Surrogate-model predictions

Task: estimate the ML-estimated DFT-HSE06 result for a defect pair of a Ca-for-Ga substitution and a Cl interstitial defect in wurtzite gallium nitride [P6$_3$mc].
Answer: E$_b$ (E$_F$ at the VBM, > 0 is attractive) 0.77 eV